Estimated by a model fitted to DFT

crystal & space group & system & functional & remark & result \\
\hline
GaN & - & nearest-neighbor Cl(N)–F(N) pair & ML-estimated hybrid DFT (HSE06) & - & association energy for EF at the CBM (positive if bound) 0.82 eV \\
wurtzite AlN & P63mc & B on Al's site next to Cd on Al's site & surrogate hybrid DFT (HSE06) & - & association energy for (B(Al)-Cd(Al))• from B(Al)• + Cd(Al)× (positive if bound) 0.45 eV \\
monoclinic Ga₂O₃ & - & nearest-neighbor Zr(Ga)–Niᵢ pair & ML-hybrid DFT (HSE06) & shallow levels aren't counted & double donor level (+2/+1) above Ev 2.78 eV \\
alpha-Al₂O₃ & R3̄c & nearest-neighbor As(O)–Li(Al) pair & surrogate hybrid DFT (HSE06) & - & association energy for (As(O)-Li(Al))× from As(O)•• + Li(Al)′′ (positive if bound) 2.82 eV \\
4H-SiC & - & C antisite on the Si site neighboring interstitial vanadium & surrogate hybrid DFT (HSE06) & - & association energy for neutral defects (positive if bound) 1.89 eV \\
Si & Fd-3m & I migration by the vacancy mechanism, diamond-cubic, on Si's site, paired with a vacancy of Si, charge -1 & ML-estimated DFT (r2SCAN) & - & migration barrier 1.92 eV \\
ZrO2 & P42/nmc & Pd migration by the interstitial mechanism, tetragonal, charge +2 & surrogate DFT (r2SCAN) & - & migration barrier 2.29 eV \\
monoclinic HfO₂ & - & nearest-neighbor Li(Hf)–P(O) pair & surrogate hybrid DFT (HSE06) & shallow levels aren't counted & transition level (-2/-4) above Ev 3.6 eV \\
MgO & Fm-3m & Sr on Mg's site next to Ti on Mg's site & surrogate hybrid DFT (HSE06) & - & association energy for (Sr(Mg)-Ti(Mg))× from Sr(Mg)× + Ti(Mg)× (positive if bound) 0.13 eV \\
α-quartz SiO2 & P3221 & B on Si's site next to Lu on Si's site & ML-predicted hybrid DFT (HSE06) & - & association energy for (B(Si)-Lu(Si))′′ from B(Si)′ + Lu(Si)′ (positive if bound) -0.62 eV \\
fluorite-type CaF₂ & - & Geᵢ diffusion, q = 0 & surrogate hybrid DFT (HSE06) & - & migration barrier 0.84 eV \\
anatase TiO₂ & - & Seᵢ diffusion, q = +6 & estimated DFT (r2SCAN) & - & migration barrier 2.32 eV \\
cubic Y₂O₃ & - & nearest-neighbor Cl(O)–Oᵢ pair & ML-estimated hybrid DFT (HSE06) & shallow levels aren't counted & transition level (+3/+1) above Ev 0.52 eV \\